Approximate values from a learned model (not calculations).

orthorhombic Sb$_8$Te (No. 45); ML-r²SCAN; unscreened plasma energy of the conduction electrons 4.8 eV
film of Pd$_7$Se$_2$(10$\bar{1}$) on BaO(100); ML-r2SCAN+rVV10; minimum interfacial distance 2.1 Å
monoclinic Cr$_2$HNa$_3$O$_8$ (No. 15), (001)-oriented surface; ML-r²SCAN; occupied surface-state energy referenced to the valence band top 0.19 eV
LiCaUN3 (P21/m); ML-r2SCAN shifted to the HSE06 gap; static electronic birefringence 0.3